Be2Si2As3P (space group C2), aluminum replacing silicon (AlSi) / ML-r2SCAN with HSE06 band edges (remark: further charges may be stable) / transition level above valence band (0/-1): 0.04 eV
GaSb0.5As0.5/In0.9375Al0.0625As0.625P0.375 heterojunction grown on InP(110) / ML-HSE06 + spin-orbit coupling (remark: this method failed a lab check) / hole barrier from the first layer into the second: 0.45 eV
TbAs(100) [Fm-3m] on BN(0001) [P63/mmc] / ML-r2SCAN+rVV10 with HSE06 band edges (remark: this method failed a lab check; 4f levels left out) / electron barrier: 2.51 eV
Hf3Mo/amorphous SiO2 stack / ML-DFT-r2SCAN (remark: a learned potential made the glass) / unrelaxed work of separation: 3.19 J/m²
C2/m Ta2Te3(20-1) on Pnma Cs2S(001) / ML-r2SCAN+rVV10 (remark: this method failed a lab check) / work of separation: 0.34 J/m²
In2Pt2O7 (space group Fd-3m), Sr on In's site / an ML model of the study of a defect (r2SCAN, against HSE06's band edges, with one trapped carrier's self-interaction removed) (remark: further charges may be stable) / defect's formation energy in mid-gap, under the growth that favours it: 1.23 eV
Y3Sr on amorphous ZrO2 / ML-DFT-r2SCAN (remark: a learned potential made the glass; this method failed a lab check) / effective work function: 3.54 eV
crystalline Cd3TaC4/amorphous HfSiO4 stack / ML-DFT-r2SCAN (remark: a learned potential made the glass; this method failed a lab check) / effective work function: 4.14 eV
Rh2GeSb (space group P21/m) / ML-DFT-r2SCAN / shear modulus: 74 GPa
BiTaO4 (space group Pnna), (100) surface, from the bulk band edges / ML-DFT-r2SCAN / ionization energy: 6.71 eV
Pt3Ni4 (02-21) surface (space group R-3m) / ML-RPBE / adsorption energy of H by RPBE: -0.38 eV
Ca(001)/MgF2(100) (rutile structure) stack / ML-r2SCAN+rVV10 with HSE06 band edges / electron barrier: 1.36 eV